Machine-learning estimates, not calculations

tetragonal copper dialuminide (110)/tetragonal titanium diantimonide (110) interface | ML-r2SCAN+rVV10 | W_sep 1.84 J m-2
iridium(001)/rock salt-type hafnium nitride (001) interface | ML-r2SCAN+rVV10 (remark: this method has passed no lab check, and failed one on pairs that react) | W_sep 4.56 J m-2
orthorhombic Pd3Te2(010)/α-Tl(10-11) interface | ML-r2SCAN+rVV10 | W_sep 1.38 J m-2
B35 CoSn(0001)/rhombohedral nickel carbide (10-14) interface | ML-r2SCAN+rVV10 | W_sep 4.18 J m-2
trigonal Zr5Te6(10-10)/cubic praseodymium dihydride (111) interface | ML-r2SCAN+rVV10 | W_sep 1.25 J m-2
orthorhombic Y3Ge5(010)/CsCl-type TiRe(110) interface | ML-r2SCAN+rVV10 | W_sep 3.26 J m-2
cubic niobium monoxide (110)/tetragonal tin(100) interface | ML-r2SCAN+rVV10 | W_sep 1.38 J m-2
Fm-3m NaI(100) on F-43m CdSe(100) | ML-r2SCAN+rVV10 | W_sep 0.42 J m-2
aluminum(001)/YB-terminated aluminium diboride-type yttrium diboride (11−21) interface | ML-r2SCAN+rVV10 (remark: this method has passed no lab check, and failed one on pairs that react) | W_sep 2.51 J m-2
B2 thallium chloride (110)/cubic yttrium oxide (110) interface | ML-r2SCAN+rVV10 | W_sep 1.08 J m-2
body-centered cubic molybdenum(111)/cubic niobium carbide (100) interface | ML-r2SCAN+rVV10 | W_sep 3.14 J m-2
tetragonal titanium trialuminide (101)/B1 potassium fluoride (100) interface | ML-r2SCAN+rVV10 (remark: this method failed a lab check: work of separation) | W_sep 0.53 J m-2
P-6m2 WN(10-10) on P3121 IrGe4(10-11) | ML-r2SCAN+rVV10 | W_sep 0.84 J m-2
monoclinic titanium monoxide (20-1)/cubic gallium antimonide (110) interface | ML-r2SCAN+rVV10 (remark: this method failed a lab check: work of separation) | W_sep 1.39 J m-2
tetragonal tungsten monoboride (001)/tetragonal SrNb4O6(001) interface | ML-r2SCAN+rVV10 | W_sep 1.53 J m-2
C2/c Cu6Sn5(110) on I4/mcm Ta2Ni(110) | ML-r2SCAN+rVV10 | W_sep 4.06 J m-2